Estimates for ideal, clean interfaces

Compound, Theory, Remark, Work of separation [J m-2]
PtIn₂(111) [Fm3̄m]/TmTl(111) [Pm3̄m] interface, surrogate r2SCAN+rVV10, -, 2.03
ZrW₂(110) [Fd3̄m]/MgBe₂N₂(0001) [P3̄m1] interface, surrogate r2SCAN+rVV10, this method failed a lab check: work of separation, 1.95
PdTe₂(0001) [P3̄m1]/PdSi(011) [Pnma] interface, surrogate r2SCAN+rVV10, -, 1.26
Fm-3m YSb(100) on P42/mnm V8N(110), surrogate r2SCAN+rVV10, -, 2.6
Pnma Ir2Si(001) on Pmmn Cu3Al(021), surrogate r2SCAN+rVV10, -, 4.01
P4/nmm SrTiN2(001) on P63/mmc CuScO2(11-20), surrogate r2SCAN+rVV10, -, 1.71
TiSb₂(101) [I4/mcm]/Lu(101̄0) [P6₃/mmc] interface, surrogate r2SCAN+rVV10, -, 2.46
Pd₅B₂(100) [C2/c]/BaSb₂O₆(101̄1) [P3̄1m] interface, surrogate r2SCAN+rVV10, this method failed a lab check: work of separation, 1.2
Sr₂GeSe₄(100) [Ama2]/LiC(011) [Immm] interface, surrogate r2SCAN+rVV10, -, 0.41
Sn(101) [I4₁/amd]/ZnS(111)B [F4̄3m] interface, surrogate r2SCAN+rVV10, this method failed a lab check: work of separation, 0.84
BaSe(100) [Fm3̄m]/PbS(100) [Fm3̄m] interface, surrogate r2SCAN+rVV10, -, 0.45
CrN(100) [Fm3̄m]/Cu₂CdGeSe₄(001) [I4̄2m] interface, surrogate r2SCAN+rVV10, -, 0.96
Immm Ti3B4(001) on Ibam V6Si5(011), surrogate r2SCAN+rVV10, -, 3.61
C2/m CoGe(100) on P6/mmm ThNi2(0001), surrogate r2SCAN+rVV10, -, 4
Fm-3m Co2MnSi(111) on P63mc InN(10-10), surrogate r2SCAN+rVV10, this method failed a lab check: work of separation, 2.7
RuAl(100) [Pm3̄m]/MnO₂(110) [P4₂/mnm] interface, surrogate r2SCAN+rVV10, this method failed a lab check: work of separation, 3.35
P₂O₅(100) [Pnma]/Se(101̄0) [P3₁21] interface, surrogate r2SCAN+rVV10, -, 0.15
P4/mmm NbRu(110) on Pm-3m SrMg(100), surrogate r2SCAN+rVV10, -, 2.59
PtCoO₂(0001) [R3̄m]/Nd₂O₃(0001) [P3̄m1] interface, surrogate r2SCAN+rVV10, this method failed a lab check: work of separation, 2.68
Pm-3m ScAl3(100) on F-43m ZnSe(110), surrogate r2SCAN+rVV10, this method failed a lab check: work of separation, 1.06
PtP₂(100) [Pa3̄]/Ba₂NF(101̄4) [R3̄m] interface, surrogate r2SCAN+rVV10, -, 2.12
LiTl(110) [Pm3̄m]/Sb₂Te₃(0001) [R3̄m] interface, surrogate r2SCAN+rVV10, this method failed a lab check: work of separation, 0.66
Ge₂ON₂(110) [Cmc2₁]/SiO₂(101) [P4₁2₁2] interface, surrogate r2SCAN+rVV10, -, 2.46
YbPd(110) [Pm3̄m]/In₂Si₂O₇(110) [C2/m] interface, surrogate r2SCAN+rVV10, this method failed a lab check: work of separation, 2.05
Fd-3m ScNi2(100) on P41212 TeO2(100), surrogate r2SCAN+rVV10, this method failed a lab check: work of separation, 4.16
B₁₃C₂(0001) [R3̄m]/RbTmO₂(0001) [R3̄m] interface, surrogate r2SCAN+rVV10, this method failed a lab check: work of separation, 0.56
La₃TaO₇(110) [Cmcm]/Zn₂V₂O₇(110) [C2/m] interface, surrogate r2SCAN+rVV10, -, 1.39
SrIn₂P₂(0001) [P6₃/mmc]/CdS(111)A [F4̄3m] interface, surrogate r2SCAN+rVV10, -, 1.05
Cu₃AsS₄(010) [Pmn2₁]/V₂O₅(001) [P2₁/m] interface, surrogate r2SCAN+rVV10, -, 0.57
Mo₂N(101) [I4₁/amd]/LaCuOSe(100) [P4/nmm] interface, surrogate r2SCAN+rVV10, this method failed a lab check: work of separation, 2.9
Co₂B(110) [I4/mcm]/Nb₃Ge(111) [Pm3̄n] interface, surrogate r2SCAN+rVV10, -, 5.54
NbRu(101) [P4/mmm]/Sr₃As₄(010) [Fdd2] interface, surrogate r2SCAN+rVV10, this method failed a lab check: work of separation, 2.22